These calculated values have been blurred a little, so none is exact

4H-SiC, complex formed by a substitutional Be impurity at the Si site and a substitutional vanadium impurity at the Si site
functional: approximate HSE06 hybrid DFT
binding energy (positive if they attract) (Be_Si(-1) + vanadium_Si(+1) → Be_Si–vanadium_Si(0)): 0.2 eV

m-HfO₂, complex formed by a substitutional Ca impurity at the Hf site and a substitutional N impurity at the O site (CaHf–NO)
functional: approximate HSE06 hybrid DFT
remark: the host may rearrange around Ca_Hf–N_O(+4); Ca_Hf–N_O(+4) may not be converged; the host may rearrange around Ca_Hf(0)
binding energy (positive if they attract) (Ca_Hf(0) + N_O(+4) → Ca_Hf–N_O(+4)): 1.87 eV